These calculated values have been blurred a little, so none is exact

ordered Hf<sub>0.5</sub>Zr<sub>0.5</sub>O<sub>2</sub> (Pc), Y-H pair (Y<sub>Zr</sub>–H<sub>i</sub>), chemically ordered alloy by approximate HSE06 => binding energy (positive if they attract) (Y_Zr(0) + H_i(+1) → Y_Zr–H_i(+1)) 0.18 eV
o-HfO<sub>2</sub> (Pca2<sub>1</sub>), C-Ta pair (C<sub>O</sub>–Ta<sub>Hf</sub>) by approximate HSE06 (remark: the host may rearrange around C_O–Ta_Hf(+5); the host may rearrange around C_O(+4)) => binding energy (positive if they attract) (C_O(+4) + Ta_Hf(+1) → C_O–Ta_Hf(+5)) 0.27 eV
4H-SiC (P63mc), As on Si's site next to Ge on Si's site by approximate HSE06 => binding energy (positive if they attract) (As_Si(+1) + Ge_Si(0) → As_Si–Ge_Si(+1)) 0.33 eV
alpha-quartz SiO<sub>2</sub>, Mg-Sn pair (Mg<sub>Si</sub>–Sn<sub>Si</sub>) by approximate HSE06 => binding energy (positive if they attract) (Mg_Si(-1) + Sn_Si(0) → Mg_Si–Sn_Si(-1)) 0.29 eV